Machine-learning estimates, not calculations

Task: estimate the estimated HSE result for a native oxygen interstitial complexed with a copper interstitial defect in alpha-alumina (R-3c, No. 167) (remark: shallow levels aren't counted).
Answer: (3+/2+) triple donor level above the valence band 0.79 eV

Q: What does ML-estimated HSE give for titanium substituting for indium complexed with titanium substituting for indium in ZB indium phosphide?
A: The E_b (Fermi level at the valence band maximum, isolated defects minus complex) is -0.29 eV.

Task: estimate the ML-HSE result for a beryllium interstitial defect complexed with lanthanum substituting for hafnium in orthorhombic hafnium oxide (Pca21, No. 29) (remark: shallow levels aren't counted).
Answer: (-/3-) transition level below the conduction band 0.55 eV

Q: What does ML-HSE give for silver substituting for cadmium complexed with silver substituting for cadmium in zinc-blende cadmium telluride (F-43m, No. 216) (remark: shallow levels aren't counted)?
A: The (0/-) acceptor level above the valence band is 0.23 eV.

Q: What does ML-estimated HSE give for yttrium substituting for indium complexed with titanium substituting for gallium in monoclinic IGZO (P2/m, No. 10) (atomically ordered alloy)?
A: The E_b (neutral pair from neutral constituents, isolated defects minus complex) is 0.1 eV.

Q: What does ML-predicted HSE give for magnesium substituting for hafnium complexed with silver substituting for zirconium in monoclinic HZO (Pc, No. 7) (atomically ordered alloy)?
A: The E_b (Ag_Zr′′ + Mg_Hf′′ -> (Ag_Zr–Mg_Hf)′′′′, isolated defects minus complex) is -0.24 eV.

Task: estimate the estimated HSE result for tellurium substituting for carbon complexed with chlorine substituting for silicon in 4H-silicon carbide.
Answer: E_b (Fermi level at the valence band maximum, isolated defects minus complex) -1.88 eV

Q: What does ML-r²SCAN give for vacancy-assisted diffusion of substitutional oxygen on cobalt sites in fluorite-type cobalt disilicide?
A: The migration barrier is 3.69 eV.